# Neural-network predictions for materials that may not exist (not calculations)

When a bilayer of SrBr2O4 is calculated with ML-r²SCAN+rVV10 (remark: this method failed a lab check), the ideal work of separation is 0.370 J/m^2.
We ran ML-r²SCAN+rVV10 on TaSb2 (10-1) (C2/m)/ZnF2 (100) (P4_2/mnm) (remark: this method failed a lab check) and found that its work of separation W_sep is 0.43 J/m^2.
We ran ML-HSE06 on orthorhombic Li2H3As (space group Pnna) and found that its predicted band gap E_g is 2.66 eV.
When the (10-10) surface of MgAg2Se3 (space group P63/mmc) is calculated with ML-r2SCAN, the surface energy γ is 0.30 J/m^2.
When monolayer BiOCl in contact with AuAl2 (111) is calculated with ML-r²SCAN+rVV10 with HSE06 band edges (remark: this method failed a lab check), the barrier height Φ_Bn is -0.37 eV.
When the β-AlInxGa1−xO3 (x = 0.25)/β-Ga2O3 heterojunction grown on β-In0.25Ga1.75O3(010) is calculated with an ML model of a dielectric-dependent hybrid with spin–orbit coupling (remark: this method failed a lab check), the CBM of β-Ga2O3 relative to β-AlIn0.25Ga0.75O3 is -0.63 eV.
When interstitial H in Sr2CuO2Br (space group R-3m) is calculated with ML-HSE06 (remark: further charges may be stable), the ε(0/−) − E_v is 2.75 eV.
We ran ML-r²SCAN+rVV10 on Cs10Ba7Bi7Sb (space group P-3) and found that its effective mass of electrons is 0.243 m₀.
When rhombohedral Li3K2FrSb2 (space group R-3m) is calculated with ML-r²SCAN+rVV10, the effective mass of holes is 0.86 m₀.
We ran ML-r2SCAN on rhombohedral RhFeO3 (space group R-3m) and found that its total (electronic + ionic) dielectric constant is 17.4.
We ran ML-r2SCAN on the (110) facet of cubic TaAg3Se4 (space group P-43m) and found that its surface energy γ is 0.39 J/m^2.
We ran ML-r2SCAN on Ca2CuAu3Si4 (space group I4/mmm) and found that its incompressibility is 102 GPa.